- KNb(AsO₄)₂ (No. 15): ML-DFT (r2SCAN) density-of-states mass of conduction electrons 2.8 mₑ
- Na₂(CO₂)(C₂O₄) (No. 15): ML-DFT (r2SCAN) density-of-states mass of conduction electrons 8.2 mₑ
- Ho(SeO3)Br (Pnma): ML-DFT (r2SCAN) density-of-states mass of conduction electrons 8.1 mₑ
- bismuth tantalate (No. 2): ML-DFT (r2SCAN) density-of-states mass of conduction electrons 1.96 mₑ
- Pb8Sc6OBr32 (R-3): ML-DFT (r2SCAN) density-of-states mass of conduction electrons 11.8 mₑ
- La2YRbS5 (Pnma): ML-DFT (r2SCAN) density-of-states mass of conduction electrons 0.84 mₑ
- zinc hexafluorogermanate (No. 4): ML-DFT (r2SCAN) density-of-states mass of conduction electrons 0.52 mₑ
- FeSn2(BS3)2 (C2/m): ML-r²SCAN+U+rVV10 density-of-states mass of conduction electrons 3.1 mₑ
- Sr2Sc2MnCu2Te4S3 (Cmcm): ML-DFT (r2SCAN) density-of-states mass of conduction electrons 1.19 mₑ
- TlYSe₂ (No. 166): ML-r²SCAN+rVV10 density-of-states mass of conduction electrons 2.9 mₑ
- AlP₅ (No. 26): ML-DFT (r2SCAN) density-of-states mass of conduction electrons 0.77 mₑ
- FrHBr₂ (No. 71): ML-r²SCAN+rVV10 density-of-states mass of conduction electrons 0.38 mₑ